Machine-learning estimates, not calculations

{"formula": "tantalum nitride (10-11) (P-62m)/Cr3C(010) (Pnma)", "xc": "ML-r²SCAN+rVV10", "ideal work of separation (W_sep) [J/m²]": 4.68}